Calculated results with some random noise added

approximate HSE06 gives a Ge_Zr substitution next to Mg in place of one Zr atom in monoclinic ZrO2 a fixed-charge binding energy (q = -2) of 0.68 eV.
approximate HSE06 predicts that a Mg atom occupying a C site paired with substitutional S on the C sublattice in diamond has a defect-pair binding energy for Mg_C(-1) + S_C(+2) → Mg_C–S_C(+1) of 4.4 eV.
approximate HSE06 gives the O vacancy paired with one Y atom in place of a host Hf atom at nearest-neighbour distance in monoclinic HfO2 (P21/c) a binding energy for E_F pinned at the conduction band's bottom of 0.11 eV.
approximate HSE06 predicts that F on O's site next to P on Si's site in HfSiO4 (I41/amd) (remark: some electrons of F_O–P_Si(-6) may be the host's own; F_O–P_Si(-6) may not be converged; the host may rearrange around F_O–P_Si(-6); the host may rearrange around F_O(-1); some electrons of P_Si(-5) may be the host's own; P_Si(-5) may not be converged) has a binding energy of the -6 complex of 1.43 eV.
approximate HSE06 gives the B_Si-K_i complex in α-quartz SiO2 (remark: the host may rearrange around B_Si–K_i(-2); some electrons of B_Si–K_i(-2) may be the host's own; the host may rearrange around K_i(-1)) a binding energy associated with B_Si(-1) + K_i(-1) → B_Si–K_i(-2) of -0.95 eV.
approximate HSE06 predicts that a complex of substitutional Fe on the Ga sublattice and the N vacancy in wurtzite GaN (P63mc) has an energy released by the reaction Fe_Ga(-1) + v_N(+1) → Fe_Ga–v_N(0) of 1.43 eV.
approximate HSE06 gives a complex of a single P atom replacing Si and the Si monovacancy at nearest-neighbour separation in zinc-blende SiGe (F-43m) (an ordered alloy) (remark: P_Si–v_Si(-2) can rearrange into a lower defect; P_Si–v_Si can rearrange into a lower defect; P_Si(+1) can rearrange into a lower defect) a pair binding energy at total charge -2 of 1.06 eV.
approximate HSE06 predicts that a nearest-neighbor pair of a Si atom occupying an Al site and C substituting for O in α-Al2O3 (R-3c) has a binding energy of the +1 complex of 1.04 eV.
approximate HSE06 gives Al on the Mg site paired with Ti replacing a Mg atom in rock-salt MgO a complex binding energy for total charge +3 of -1.44 eV.
approximate HSE06 predicts that the As_B-Si_B pair in cubic BAs (F-43m) has a complex binding energy for total charge -1 of 0.29 eV.
approximate HSE06 predicts that the Au_Si-Ge_Si pair in silicon has a Fermi-level-dependent binding energy at the conduction band's bottom of -0.01 eV.
approximate HSE06 predicts that the Be_B-V_N pair in bulk hexagonal BN has a binding energy with the Fermi level at the conduction band's bottom of 0.56 eV.